Estimates, from a fitted model

Columns: ML-estimated thermal conductivity λ [W/(cm K)]; ML-estimated highest phonon frequency [THz]; ML-estimated bulk modulus [GPa]; ML-estimated Young's modulus [GPa]
Ce2GdMn4B3O13 | 0.0304, 38.0, 139, 138
BaCe2S4 | 0.0108, 9.01, 61, 79
Al2Ge3 | 0.204, 10.2, 71, 91
Y2C2O7 | 0.0281, 46.5, 118, 140
GaCu0.6Pd0.4 | 0.425, 7.72, 119, 137
NbNiSi | 0.111, 12.9, 203, 287
CsLi2Sb | 0.0179, 10.6, 16.5, 27.6
Zn0.99Be0.01Se | 0.107, 8.64, 65, 76
KNiFeF6 | 0.0291, 18.3, 50.0, 67
Rb3Bi2I6Cl3 | 0.00236, 6.48, 13.6, 17.5
SrMn4P12 | 0.057, 14.7, 112, 199
Pd0.5Cu0.5Br2 | 0.0164, 8.35, 15.3, 19.8
CdAg2GeSe4 | 0.0055, 8.36, 49.5, 39.8
Ca3GdBi3 | 0.0135, 5.94, 41.8, 61
PC | 0.96, 31.1, 109, 238
ISbSe0.8S0.2O (P4/nmm) | 0.0083, 21.3, 21.3, 26.2
HScAs2O7 | 0.0373, 47.7, 71, 101
As4S13Ni12 (I-43m) | 0.068, 11.7, 92, 107
CeAs2 | 0.0225, 6.73, 73, 114
Cu0.45Ag0.5Ga0.5In0.5Te2 (I-42d) | 0.0164, 6.10, 41.5, 50
TiTe1.5Se0.5 (P-3m1) | 0.0476, 8.47, 32.2, 52
BrGaIn6O10 | 0.0469, 20.5, 152, 147
LaBiSe2Te (P4/nmm) | 0.0091, 5.10, 45.5, 58
Mg3Ge3BP7 | 0.076, 19.2, 73, 96